According to ML-r²SCAN, the (001) surface of Cu3SbS4 (I-42m) has an E_surf of 0.38 J/m^2.
According to ML-HSE06 + spin-orbit coupling, the Al0.5In0.5P/Al0.8125In0.1875As heterojunction, strained to GaAs (001) (remark: this method failed a lab check) has a valence band offset Ev(In0.5Al0.5P) − Ev(In0.1875Al0.8125As) of -0.41 eV.
According to ML-r2SCAN+rVV10 with HSE06 band edges, a ZrMo2 (110) (Fd-3m) contact to LaVO4 (010) (P21/c) (remark: this method failed a lab check) has a ΦBn of 0.66 eV.
At the ML-r2SCAN with HSE06 band edges level, a P_Si center in ordered TiPtSn0.5Si0.5 (Pm) (remark: further charges may be stable) shows a (0/−) charge transition level above the VBM of 1.37 eV.
At the ML-HSE06, on the structure from r2SCANh level, Rb3ScNb2O8 (P-3m1) shows a HSE06 electronic dielectric constant of 3.07.
According to ML-r2SCAN+rVV10, Zn(0001) on Mg-ended KMgF3(001) (cubic perovskite structure) (remark: this method failed a lab check) has a W_sep of 0.36 J/m^2.
At the ML-r²SCAN level, the (100) surface of Ac2Si2O7 (Pnma) shows an ionization potential of 5.97 eV.
At the ML-r²SCAN level, Ga7Ag8GePd8 (Immm) shows a B0 of 125 GPa.
At the ML-r2SCAN with HSE06 band edges level, Nb3Au2 on top of AlN (0001) (remark: this method failed a lab check) shows a ΦBn of 2.51 eV.
According to ML-r2SCAN+U, Ca3CoAl4O10 (Pca21) has a conduction-band effective mass of 0.50 m_0.
At the ML-r2SCAN with HSE06 band edges level, ScIr2 on top of Si (110), with Li segregated at the interface (remark: this method failed a lab check) shows a ΦBn of 0.53 eV.
According to ML-r2SCAN+rVV10, RbBr (110) (Fm-3m) on SrBr2 (100) (P4/n) (remark: this method failed a lab check) has a W_sep of 0.40 J/m^2.